{"compound": "Ca2Tm3Sc3Cu4S13", "space_group": "P21/m", "method": "ML-DFT (r2SCAN)", "bulk over shear modulus": 1.82}
{"compound": "SiTe3AsAu", "space_group": "P63mc", "method": "ML-DFT (r2SCAN)", "transverse sound speed [km/s]": 1.62}